Calculated results with some random noise added

Formula; Space group; Case; Theory; Remark; Result
cuprite Cu2O; -; interstitial Ru atoms in the +1 charge state, unpaired electrons: 3; approximate r2SCAN; "The search reached its limit of time before it had tried every likely hop, so a lower path is likelier than usual; The lowest form's or the saddle's largest moves, in the smaller cell and then in HSE06, add up to over 0.8 Å, so HSE06's value is less sure"; kinetic barrier to long-range diffusion (in all three dimensions) 0.91 eV
β-Si3N4; -; one Si atom in place of a host N atom with a vacancy left by a missing N atom as its nearest neighbour; approximate HSE06; -; thermodynamic charge transition level (+3/+2) from the valence band 0.42 eV
monoclinic HfO2; -; C on O's site next to interstitial Cu; approximate HSE06; "the host may rearrange around C_O–Cu_i(-3); a level of C_O–Cu_i may be missing"; -1/-3 level, VBM-referenced 5.11 eV
theta-Al2O3; C2/m; Ga on Al's site next to Ga on Al's site; approximate HSE06; "some electrons of Ga_Al–Ga_Al(-2) may be the host's own; the host may rearrange around Ga_Al–Ga_Al(-2)"; 0/-2 level, VBM-referenced 6.21 eV
rutile SnO2; -; complex of an aluminum atom occupying a tin site and a Ga_Sn substitution; approximate HSE06; "the host may rearrange around Al_Sn–Ga_Sn(+1); a lower state of Al_Sn–Ga_Sn(+1) may be missing"; binding energy of the complex formed via Al_Sn(0) + Ga_Sn(+1) → Al_Sn–Ga_Sn(+1) 0.85 eV
crystalline InGaZnO4, with Ga and Zn ordered in rows; -; single Hf atom replacing In paired with Sn substituting for Ga at nearest-neighbour distance; approximate HSE06; Hf_In–Sn_Ga(+2) can rearrange into a lower defect; binding energy for Hf_In(+1) + Sn_Ga(+1) → Hf_In–Sn_Ga(+2) -0.34 eV
4H-SiC; -; B substituting for Si paired with an extra O atom between lattice sites at nearest-neighbour distance; approximate HSE06; B_Si–O_i can rearrange into a lower defect; binding energy (attraction positive) for B_Si(-1) + O_i(+1) → B_Si–O_i(0) 1.87 eV
zinc-blende GaP; F-43m; Cd in place of one Ga atom next to a P vacancy; approximate HSE06; -; energy of the +2/0 transition above the valence band top 0.18 eV
silicon; -; extra N atom between lattice sites in the first coordination shell of an extra O atom between lattice sites; approximate HSE06; -; binding energy for N_i(-1) + O_i(0) → N_i–O_i(-1) 1.29 eV
ZrSiO4; I41/amd; C interstitial with charge -2, zircon-type; approximate r2SCAN; -; energy barrier for diffusion (excluding formation) (along [1 0 0]) 1.71 eV
wurtzite BeO; -; 1NN complex of the O vacancy with the F_O substitutional defect; approximate HSE06; -; thermodynamic charge transition level (+1/0) from the valence band 6.67 eV
wurtzite AlN; -; Mg_Al-Sc_Al pair; approximate HSE06; -; binding energy (positive if they attract) (between neutral defects) -0.14 eV
Au; -; interstitially diffusing O, fcc; approximate r2SCAN; -; migration barrier (in all three dimensions) 0.79 eV
HfZrO4; Pc; complex of N substituting for O and substitutional Sr on the Hf sublattice, an ordered alloy; approximate HSE06; -; E_B (neutral) 3.18 eV
wurtzite GaN; -; Mn substituting for Ga directly beside the Ca-on-Ga substitution; approximate HSE06; -; transition level above valence band (0/-1) 1.76 eV
m-ZrO2; -; complex of a N atom occupying an O site and a Ta atom occupying a Zr site; approximate HSE06; -; binding energy of the complex formed via N_O(+4) + Ta_Zr(+1) → N_O–Ta_Zr(+5) -0.51 eV
wurtzite ZnO; -; V_O defect as a nearest neighbour of substitutional Cu on the Zn site; approximate HSE06; -; +1/-1 level, VBM-referenced 2.13 eV
ZrN; Fm-3m; Zr-site Nb with an adjacent Zr vacancy, rock-salt; approximate r2SCAN; -; activation energy for migration (in all three dimensions) 4.36 eV
α-quartz SiO2; -; empty O lattice site in the first coordination shell of the As_Si substitutional defect; approximate HSE06; "the host may rearrange around As_Si–v_O(+2); As_Si–v_O(+2) may not be converged; the host may rearrange around As_Si–v_O(+1)"; transition level above valence band (+2/+1) 0.57 eV
bixbyite Sc2O3; -; complex of a vacant O site and a H_i interstitial; approximate HSE06; -; binding energy of the pair in charge state +3 -0.57 eV
zinc-blende CdTe; -; Cl_Te-Cl_Te complex; approximate HSE06; the host may rearrange around Cl_Te–Cl_Te(0); binding energy of the pair in charge state 0 0.18 eV
CaF2; Fm-3m; Sc migration by the vacancy mechanism, fluorite-type, on Ca's site, paired with a vacancy of Ca, charge -1; approximate r2SCAN; -; kinetic barrier to long-range diffusion (in all three dimensions) 2.11 eV
rock-salt MgO; -; complex of a vacancy on the Mg sublattice and a single O vacancy at nearest-neighbour separation; approximate HSE06; -; ε(0/-1) above the valence band maximum 3.71 eV
β-Ga2O3; C2/m; nitrogen replacing an oxygen atom beside iron in place of one gallium atom; approximate HSE06; "the host may rearrange around Fe_Ga–N_O(+5); Fe_Ga–N_O(+5) may not be converged"; fixed-charge binding energy for Fe_Ga(+1) + N_O(+4) → Fe_Ga–N_O(+5) -0.54 eV
HfSiO4; I41/amd; 1NN complex of a single Y atom replacing Hf with Al on the Si sublattice; approximate HSE06; -; ε(-1/-2) above the valence band maximum 1.43 eV
La2O3; P-3m1; Hf on La moving with a neighbouring V_La carrying total charge -2, hexagonal; approximate r2SCAN; -; kinetic barrier to long-range diffusion (within the (0 0 1) plane) 1.7 eV
C; Fd-3m; extra, interstitial C atom beside N at a C site; approximate HSE06; -; neutral-state association energy 5.99 eV
bulk 2H-WSe2; -; complex of substitutional Cl on the Se sublattice and Cl on the Se site; approximate HSE06; Cl_Se–Cl_Se(+2) has its parts in two layers; charge-conserving binding energy for Cl_Se(+1) + Cl_Se(+1) → Cl_Se–Cl_Se(+2) -0.12 eV
germanium; -; complex of the Bi_Ge substitutional defect and Al at a site normally held by Ge at nearest-neighbour separation; approximate HSE06; -; energy released by the reaction Al_Ge(-1) + Bi_Ge(+1) → Al_Ge–Bi_Ge(0) 0.05 eV
zinc-blende GaAs; -; nearest-neighbour configuration of one S atom in place of a host As atom and the As vacancy; approximate HSE06; "S_As–v_As can rearrange into a lower defect; v_As can rearrange into a lower defect"; energy lowering upon pairing, S_As(+1) + v_As(+1) → S_As–v_As(+2) 0.32 eV
bixbyite In2O3; -; F on O's site next to Ga on In's site; approximate HSE06; -; binding energy (positive if they attract) (Fermi level at the conduction band's bottom) 0 eV
rutile TiO2; -; first-neighbour pair formed by a single Ga atom replacing Ti and Ga substituting for Ti; approximate HSE06; "sensitive to the host's soft mode; Ga_Ti–Ga_Ti can rearrange into a lower defect"; energy lowering upon pairing, Ga_Ti(-1) + Ga_Ti(-1) → Ga_Ti–Ga_Ti(-2) 0.2 eV